# Output of a DFT surrogate for known or invented materials (not calculations)

ML-DFT-r2SCAN run on triclinic As1 Cd1 F7 (P-1), at 300 kelvin finished: τ_median of heat-conducting phonons = 2.91 ps
ML-r2SCAN+rVV10 run on tetragonal Cs1 Rb3 S2 (P-4m2), at 300 kelvin finished: τ_median of heat-conducting phonons = 14.9 ps